# Values estimated by a neural network for materials that may not exist (not simulated directly)

Formula & Space group & Functional & Remark & top zone-centre optical mode [cm^-1] \\
\hline
AgPbO₄·H₂O & P-1 & ML-r2SCAN+rVV10 & without LO-TO splitting & 3484 \\
AgAlS₂ (silver aluminum sulfide) & P1 & ML-r2SCAN meta-GGA & without LO-TO splitting & 462 \\
As1 Si2 Ti5 & I4/mcm & ML-r2SCAN meta-GGA & without LO-TO splitting & 445 \\
Lu₂SiO₅ (LSO) & Pnma & ML-r2SCAN meta-GGA & without LO-TO splitting & 995 \\
Ac3La3Gd2O12 & Cmc21 & ML-r2SCANh & without LO-TO splitting & 576 \\
Sr3AlSb3 & Cmce & ML-r2SCAN+rVV10 & without LO-TO splitting & 313 \\
Ga7 W1 & Fm-3m & ML-r2SCAN meta-GGA & without LO-TO splitting & 219 \\
Hf6Co16Ga7 & Fm-3m & ML-r2SCAN meta-GGA & without LO-TO splitting & 318 \\
P₂O₅ (phosphorus pentoxide) & Pnma & ML-r2SCAN meta-GGA & without LO-TO splitting & 1410 \\
Nd5O4(SeO3)2Cl3 & R32 & ML-r2SCAN meta-GGA & without LO-TO splitting & 810 \\
K1 O10 Ti2 Tl1 V2 & Pna2₁ & ML-r2SCAN+U & without LO-TO splitting & 1018 \\
Cs8 Ge3 Hg4 S16 Sn1 & P-42₁c & ML-r2SCAN+rVV10 & without LO-TO splitting & 416 \\
Ba2 In1 Mo1 O6 & I4/mmm & ML-PBEsol+U & without LO-TO splitting & 787 \\
Sr₂CuWO₆ (strontium copper tungstate) & I4/m & ML-r2SCAN meta-GGA & without LO-TO splitting & 841 \\
Ag2 Se2 Sr1 & P-3m1 & ML-r2SCAN meta-GGA & without LO-TO splitting & 161 \\
Ir1 O6 Ra1 Te1 & P312 & ML-r2SCAN meta-GGA & without LO-TO splitting & 668 \\